Machine-learning estimates, not calculations

tetragonal diplatinum silicide (112) on a hexagonal Ta$_2$GaC(0001) substrate
functional: ML-estimated r2SCAN+rVV10
work of separation: 4.65 J/m^2

hexagonal Hf$_5$Ge$_3$(10$\bar{1}$0) on an antifluorite potassium telluride (110) substrate
functional: ML-estimated r2SCAN+rVV10
remark: this method failed a lab check: work of separation
work of separation: 0.96 J/m^2

anti-ThCr2Si2-type Gd$_2$BiO$_2$(001) on a cubic Pd$_3$Sn(100) substrate
functional: ML-estimated r2SCAN+rVV10
work of separation: 3.47 J/m^2

tetragonal dimolybdenum nitride (001) on a hexagonal PtSn(10$\bar{1}$0) substrate
functional: ML-estimated r2SCAN+rVV10
work of separation: 1.88 J/m^2